README: all listed values are machine-learned estimates of what the stated method would give and should not be cited as calculations or measurements. Some random noise has been added.

For the segregation energy per atom (most stable interface position minus a position inside the semiconductor) for the IrSi/SiGe(110) interface with Ga on a host lattice site (remark: an idealized interface), the surrogate r2SCAN value is -0.29 eV.
According to surrogate r2SCAN, the interface segregation energy (lowest-energy interface site minus semiconductor bulk site) for the Zn_i defect where GdSi (FeB type) meets SiGe(110) (remark: an idealized interface) equals -3.05 eV.
For the best-site segregation energy (interface minus semiconductor interior) for an interface between La (fcc) and Ge(001) containing one Mo atom in an interstitial position (remark: an idealized interface), the surrogate r2SCAN value is -2.3 eV.
The value we adopt for the surrogate r2SCAN segregation energy per dopant atom of N at an interstitial site at the plane of contact between VN and Si(001) (remark: an idealized interface) is -2.15 eV.
According to surrogate r2SCAN, the energy of segregation (dopant at the optimal interface site minus dopant in the semiconductor) for one Al atom in an interstitial position at the interface that Si(001) forms with amorphous HfTiO4 (remark: an idealized interface; a learned potential made the glass) equals -3.8 eV.
Modelling a single O interstitial at the boundary between SiGe(001) and a film of amorphous Ti0.6Zn0.4O1.6 (remark: an idealized interface; a learned potential made the glass) with surrogate r2SCAN, one finds that the segregation energy (minimum dopant energy over interface sites minus its energy within the semiconductor) is about 0.0 eV.
For N substituting for Si at the interface between amorphous Ga0.7La0.3O1.5 and Si(001) (remark: an idealized interface; a learned potential made the glass), we find the surrogate r2SCAN segregation energy (dopant energy at the best interface site minus that inside the semiconductor) to be -1.6 eV.
Question: For an interface between amorphous CaO and Si(001) containing the Ti_i defect (remark: an idealized interface; a learned potential made the glass), what is the segregation energy (negative when the best interface site is more stable than a site inside the semiconductor) in surrogate r2SCAN? Answer: -0.06 eV.
Question: For the Au interstitial sitting between the Ni3Ge film and the Si(110) surface (remark: an idealized interface), what is the segregation energy (dopant energy at the best interface site minus that inside the semiconductor) in surrogate r2SCAN? Answer: -2.9 eV.
For HfB2 on Si(001) with the Li_i defect at the interface (remark: an idealized interface), surrogate r2SCAN gives the bulk-to-interface transfer energy (dopant energy at the best interface site minus that in the semiconductor) as -0.4 eV.
Here the interface segregation energy for an extra Li atom between lattice sites at the interface of SiGe(110) with an overlayer of ZrPt3 (remark: an idealized interface) is given by surrogate r2SCAN as -1.69 eV.
For reference, the surrogate r2SCAN interfacial segregation energy for interstitial Ag at the NbC/Si(001) interface (remark: an idealized interface) is about -1.4 eV.
In this work, the segregation energy (negative when the best interface site is more stable than a site inside the semiconductor) for substitutional As on the Si site at the WGe2/Si(111) interface (remark: an idealized interface) at the surrogate r2SCAN level is -0.8 eV.
